Surrogate-model predictions

Crystal, Theory, Remark, Work of separation [J/m²]
RbCaF3(110) with a LaTe(100) overlayer, ML-r2SCAN+rVV10, this method failed a lab check: work of separation, 0.9
SrTa2O6(100) with a Pd(110) overlayer, ML-r2SCAN+rVV10, this method failed a lab check: work of separation, 1.23
YN(100) with a Ni5Ge3(110) overlayer, ML-r2SCAN+rVV10, this method failed a lab check: work of separation, 1.89
ScRh3(100) with a TaGe2(10-10) overlayer, ML-r2SCAN+rVV10, -, 4.66
Al(001)/orthorhombic perovskite-type LaInO3(001), ML-r2SCAN+rVV10, this method failed a lab check: a work of adhesion's change between two substrates, 2.14
KAlF4(001) with a Ti5Si3(10-10) overlayer, ML-r2SCAN+rVV10, this method failed a lab check: work of separation, 0.25
Si(111) with a Mo(111) overlayer, ML-r2SCAN+rVV10, this method failed a lab check: work of separation, 4.27
cubic LaAlO3(110) with a LaGa2(0001) overlayer, ML-r2SCAN+rVV10, this method failed a lab check: work of separation, 1.42